Estimates only: a machine-learned model predicted what each named method would give, and no value below is a calculation or measurement. Some random noise has been added.

What does ML-r2SCAN give for the interface segregation energy (lowest-energy interface site minus semiconductor bulk site) of Mg at a site normally held by Si at the boundary between Si(001) and a film of V2C (remark: an idealized interface)? -4.0 eV.
In the case of a single H interstitial added to the vacancy-dopant cluster Al4V in silicon, the interstitial detachment energy (cost of moving the added interstitial far from the cluster, all species neutral) from ML-HSE06 is 1.7 eV.
For a system consisting of a single Ag interstitial in the first coordination shell of the Ni-on-Al substitution in Al2O3 (R-3c), the ML-HSE06 defect binding energy (pair and separate parts all uncharged, positive means bound) is about 2.22 eV.
Checked the ML-r2SCAN work of separation (relaxed separated slabs minus the joined interface, per unit area, with the impurity on its preferred side) for the Sn(100)-on-Co-ended CoSi(111) (FeSi structure) interface carrying Mg at a coverage of 1/2 ML (remark: not checked against measurements) and got about 1.3 J/m2.
For reference, the ML-HSE06 complex binding energy (sum of the two neutral formation energies minus that of the neutral pair) for a single Zr atom replacing Sn and Co occupying one Sn site on neighbouring sites in litharge-type SnO is 0.6 eV.
Note on interstitial H held at a complex of one vacancy and three Ge on adjoining lattice sites in silicon: interstitial binding energy (relative to the existing neutral cluster and a distant neutral interstitial, positive if bound) with ML-HSE06 is 2.4 eV.
The bulk-to-interface segregation energy for an extra Co atom between lattice sites at the interface of YZn3 (relaxed from COD 2106397) on Si(110) (remark: an idealized interface), according to ML-r2SCAN, is about -1.50 eV.
When Ga on the Si sublattice at the interface of Si(001) with an overlayer of La3In (remark: an idealized interface) is treated with ML-r2SCAN, the best-site segregation energy (interface minus semiconductor interior) is -1.4 eV.
ML-HSE06 | the complex formed when an interstitial Hf atom joins a vacancy decorated with four Be on adjacent substitutional sites in Ge (remark: all defects neutral) | binding energy of the added interstitial | 1.3 eV
Question: For the Nb interstitial where Yb (fcc) meets Si(110) (remark: an idealized interface), what is the interface segregation energy (lowest-energy interface site minus semiconductor bulk site) in ML-r2SCAN? Answer: -1.13 eV.
The ML-r2SCAN interface segregation energy (referenced to the dopant inside the semiconductor, negative if the best interface site attracts it) for Bi occupying one Si site at the HfZn2 (relaxed from COD 7221109)/Si(110) interface (remark: an idealized interface) is -2.1 eV.
The predicted binding energy (cost of moving the two defects far apart, all species neutral) for Ni on the Ge sublattice next to a single Ga atom replacing Ge in germanium, using ML-HSE06, is about 0.3 eV.
